MnGeO₄ [P2₁/c] by ML-r2SCAN+U → hole effective mass 2.12 m₀
BiSbS₃ (1 0 0) [Pnma], from the bulk band edges by ML-HSE06 → ionisation energy 5.94 eV